Ho2RhMg6(10-11) surface [No. 166]
functional: ML-DFT-r2SCAN
work function φ: 3.40 eV